Estimates, from a fitted model

# ML-estimated ionization energy [electron volts]
PtI2 | 5.74
Sr7Be2Al2Sb6P2 | 3.99
H$_6$CGeNCl$_3$ | 7.31
Eu$_2$CdSb$_2$ | 3.60
RbAg$_2$Sb | 3.38
KGa$_{0.23}$Sc$_{0.77}$S$_2$ | 5.14
CsBr$_{0.2}$I$_{0.8}$ | 6.17
Ca$_2$Si$_5$N$_8$ | 5.04
Mg$_4$Ta$_2$C$_9$N$_{18}$ | 7.20
Na$_2$Pd$_2$Se$_3$ | 4.80
CaMg$_2$P$_2$ | 4.58
Ce$_2$Si$_3$P$_8$Hg$_3$ | 4.97
monoclinic GeH$_6$P$_3$CCl$_3$ [P2$_1$/c, monoclinic] | 7.06
Ba$_{0.94}$La$_{0.06}$SnO$_3$ | 6.62
Cs$_2$SrSb$_8$Pt$_2$C$_8$ | 4.75
SnH5CS3N2 [Amm2] | 6.04
Na$_3$GaSb$_2$ | 3.65
(NH$_4$)$_2$CuCl$_2$F$_2$ | 6.59
CuNiC$_4$S$_4$N$_4$ | 6.45
In$_2$Te$_3$S$_{12}$ | 5.96
orthorhombic Li$_{0.52}$Zn$_{0.5}$Ge$_{1.5}$Ga$_{0.48}$N$_3$ [Cmc2$_1$, orthorhombic] | 6.43
CdGaSnH$_6$Br$_3$ | 6.57
RbCdC$_3$O$_3$N$_3$ | 7.22
tetragonal CsBaAs [P4/nmm, tetragonal] | 2.09
InSeCl | 7.10
Sr$_3$YCd$_6$P$_7$ | 4.55
NaK2P | 2.25